Every entry in this file is a machine-learned estimate of what the listed functional would return, not a calculated or measured result. Some random noise has been added.

Estimated binding energy (positive if they attract) (between neutral defects) for a platinum dopant on a tungsten site neighboring an arsenic dopant on a selenium site in 2H-tungsten diselenide (estimated HSE): 0.1 eV.
The association energy (> 0 is attractive) for neutral pair from neutral constituents obtained with estimated HSE for the complex formed by substitutional vanadium on the zinc site and a hafnium interstitial in ZnGaInO4 (P2/m, long-range-ordered alloy) is -0.3 eV.
The estimated HSE data give the binding energy (neutral defects, isolated defects minus complex) for Cu on Sn's site next to Te on O's site in alpha-SnO (P4/nmm) as 1.38 eV.
For reference, the estimated HSE binding energy (positive if they attract) (between neutral defects) for a Ni substitutional on Cd paired with an interstitial Zn atom (Ni(Cd)–Zn(i)) in CdTe is about 1.03 eV.
Q: What is the estimated HSE binding energy (positive if they attract) (between neutral defects) for a complex of a bismuth atom occupying a carbon lattice site and an iron interstitial in 3C-SiC (F-43m)? A: 0.40 eV.
Question: For a vacancy of Zn next to interstitial Na in zinc-blende ZnSe (F-43m), what is the binding energy (positive if they attract) (between neutral defects) in estimated HSE? Answer: about 3.7 eV.
The complex binding energy (> 0 is attractive) for neutral defects that estimated HSE assigns to a vanadium dopant on an Al site next to an interstitial O atom in zinc-blende AlAs (F-43m, no. 216) is 2.18 eV.
Turning to the Se$_{\mathrm{C}}$-Nb$_{\mathrm{i}}$ complex in zinc-blende carborundum, the estimated HSE binding energy E$_b$ (positive if bound) for neutral defects amounts to -0.13 eV.
What does estimated HSE give for the binding energy Eb (neutral pair from neutral constituents, > 0 is attractive) of a complex of In-site Sb and an interstitial vanadium atom in indium phosphide InP? about 0.8 eV.
